Surrogate-model predictions

wurtzite GaN, Ca-on-Ga substitution and C occupying one Ga site side by side by estimated HSE06 => binding energy for all-neutral constituents 3.88 eV
InGaZnO4 in P2/m, Al on Ga's site next to Ca on In's site, an ordered alloy by ML-predicted HSE06 (remark: shallow levels aren't counted) => +1/0 level, VBM-referenced 0.16 eV
monoclinic ZrO2, La on Zr's site next to Sn on Zr's site by ML-predicted HSE06 (remark: shallow levels aren't counted) => +2/+1 charge-state transition energy above the VBM 0.2 eV
polar orthorhombic HfO2 in Pca21, Ta at a site normally held by Hf adjacent to Sc at a site normally held by Hf by estimated HSE06 => energy lowering upon pairing, Sc_Hf(0) + Ta_Hf(+1) → Sc_Hf–Ta_Hf(+1) 0.1 eV
MgO in Fm-3m, Ar migration by the interstitial mechanism, rock-salt, charge -2 by estimated HSE06 => diffusion barrier 1.35 eV
bulk 2H-WS2, interstitial Cl next to interstitial Cu by ML-HSE06 => binding energy (positive if they attract) (Fermi level at the valence band's top) -0.13 eV
GaSb in F-43m, diffusing Pd interstitials in the 0 charge state, zinc-blende by estimated r2SCAN => migration enthalpy 0.29 eV
4H-SiC in P63mc, Au at a site normally held by Si paired with N occupying one Si site at nearest-neighbour distance by ML-predicted HSE06 => complex binding energy with E_F at the conduction band's bottom 0.39 eV
zinc-blende InP, Sn on the In sublattice immediately neighbouring one Ga atom in place of a host P atom by surrogate HSE06 => binding energy (positive if they attract) (Fermi level at the valence band's top) -0.15 eV
alpha-Al2O3, single Be atom replacing Al with La substituting for Al as its nearest neighbour by surrogate HSE06 (remark: shallow levels aren't counted) => transition level for +2/+1 relative to the VBM 0.51 eV
β-Ga2O3, Cd on Ga's site next to La on Ga's site by estimated HSE06 (remark: shallow levels aren't counted) => thermodynamic 0/-1 level above the valence band 1.11 eV
rhombohedral LaAlO3 in R-3c, potassium replacing a lanthanum atom next to tin replacing an aluminum atom by surrogate HSE06 => equilibrium binding energy at the valence band's top -0.09 eV
zircon, ZrSiO4, F on O's site next to Nb on Si's site by ML-estimated HSE06 => binding energy (positive if they attract) (F_O(-1) + Nb_Si(0) → F_O–Nb_Si(-1)) 1.21 eV
garnet Y3Al5O12, diffusing Pd interstitials in charge state +1 by surrogate HSE06 => energy barrier for diffusion (excluding formation) 0.54 eV
diamond cubic Si in Fd-3m, interstitial F as a nearest neighbour of one Se atom in place of a host Si atom by surrogate HSE06 => Fermi-level-dependent binding energy at the conduction band's bottom 0.84 eV
α-SnO, single Be interstitial and Cl at a site normally held by O on neighbouring sites by ML-estimated HSE06 => binding energy associated with Cl_O(+1) + Be_i(+2) → Cl_O–Be_i(+3) -0.43 eV
HfZrO4 in Pc, complex of a phosphorus atom occupying a zirconium site and yttrium substituting for hafnium, an ordered alloy by ML-estimated HSE06 => neutral complex dissociation energy 4.53 eV
bixbyite In2O3, nearest-neighbour pair of Si on the In sublattice and the Ti-on-In substitution by estimated HSE06 => fixed-charge binding energy (q = +2) -0.03 eV
WSe2 in P63/mmc, interstitial Te in charge state 0, bulk 2H by ML-predicted r2SCAN => migration barrier 1.18 eV
zinc-blende CdTe, N in interstitial configuration, q = -1 by ML-estimated HSE06 => kinetic barrier to long-range diffusion 1.05 eV
α-quartz SiO2, P on the O site next to a Cu atom at an interstitial site by ML-estimated HSE06 => binding energy (positive if they attract) (P_O(+1) + Cu_i(+1) → P_O–Cu_i(+2)) -0.33 eV
zinc-blende GaAs, substitutional P on the Ga sublattice beside B substituting for Ga by surrogate HSE06 => binding energy, neutral complex from neutral partners 0.12 eV
ZnTe, vacancy-mediated F_Te (V_Te partner) carrying total charge +3, zinc-blende by ML-estimated r2SCAN => migration barrier 1.36 eV
SiGe in F-43m, Bi migration by the interstitial mechanism, ordered zinc-blende, charge -1 by estimated r2SCAN => migration barrier 1.31 eV
wurtzite ZnO in P63mc, Ta_Zn substitutional defect with substitutional Te on the O site as its nearest neighbour by ML-HSE06 => binding energy (attraction positive) for Ta_Zn(+3) + Te_O(0) → Ta_Zn–Te_O(+3) 0.1 eV
rutile SnO2, 1NN complex of the N_i defect with Zr substituting for Sn by ML-estimated HSE06 (remark: shallow levels aren't counted) => position of the +1/0 level above the VBM 1.99 eV
wurtzite AlN in P63mc, Cl_N-Li_i complex by surrogate HSE06 => neutral binding energy 1.05 eV
wurtzite BeO, S_O bound to a nearest-neighbour O vacancy carrying total charge +2 by surrogate r2SCAN => rate-limiting migration barrier 2.57 eV
TiC in Fm-3m, Ta migration by the vacancy mechanism, rock-salt, on C's site, paired with a vacancy of C by estimated r2SCAN => migration barrier 4.9 eV